Estimated by a model fitted to DFT

hexagonal Tc (0001) on a hexagonal Ti (10-11) substrate
functional: ML-predicted r2SCAN+rVV10
interfacial work of separation: 5.08 J m-2

hexagonal Ti2AlC (0001) on a C15 PrPt2 (111) substrate
functional: ML-predicted r2SCAN+rVV10
interfacial work of separation: 3.78 J m-2

wurtzite-stannite Cu2HgSiSe4 (010) on a cubic CeO2 (111) substrate
functional: ML-predicted r2SCAN+rVV10
interfacial work of separation: 0.65 J m-2

Fm-3m GeTe(110) on Pnma LaYO3(001)
functional: ML-predicted r2SCAN+rVV10
interfacial work of separation: 1.11 J m-2

cubic LaSn3 (100) on a rhombohedral AlF3 (10-14) substrate
functional: ML-predicted r2SCAN+rVV10
remark: this method failed a lab check: work of separation
interfacial work of separation: 0.88 J m-2

TiAl3-type NbGa3 (001) on a tetragonal W2B (001) substrate
functional: ML-predicted r2SCAN+rVV10
interfacial work of separation: 5.67 J m-2

Pbcn W2C(111) on P21/m MoTe2(001)
functional: ML-predicted r2SCAN+rVV10
interfacial work of separation: 1.72 J m-2

rhombohedral NaErS2 (10-14) on a tetragonal PrOI (001) substrate
functional: ML-predicted r2SCAN+rVV10
interfacial work of separation: 0.33 J m-2

Ti (0001) on BaO-terminated cubic perovskite-type BaSnO3 (001)
functional: ML-predicted r2SCAN+rVV10
remark: this method failed a lab check: a work of adhesion's change between two substrates
interfacial work of separation: 1.58 J m-2

cubic ZrC (100) on a monoclinic TaS3 (10-2) substrate
functional: ML-predicted r2SCAN+rVV10
interfacial work of separation: 1.02 J m-2

R-3c Ni3C(10-14) on P42/mnm TaO2(110)
functional: ML-predicted r2SCAN+rVV10
interfacial work of separation: 2.36 J m-2

orthorhombic Pd3Te2 (021) on a rhombohedral InF3 (01-12) substrate
functional: ML-predicted r2SCAN+rVV10
remark: this method failed a lab check: work of separation
interfacial work of separation: 0.65 J m-2

body-centered cubic Na (100) on a bcc Cs (110) substrate
functional: ML-predicted r2SCAN+rVV10
interfacial work of separation: 0.25 J m-2

Pm-3m Fe4N(110) on P63/mmc MnBi(10-10)
functional: ML-predicted r2SCAN+rVV10
interfacial work of separation: 2.4 J m-2

AlB2-type YbSi2 (10-11) on a cubic LiBr (110) substrate
functional: ML-predicted r2SCAN+rVV10
remark: this method failed a lab check: work of separation
interfacial work of separation: 0.74 J m-2

Be (0001) on B-terminated CuAl2-type Mo2B (001)
functional: ML-predicted r2SCAN+rVV10
remark: this method has passed no lab check, and failed one on pairs that react
interfacial work of separation: 3.74 J m-2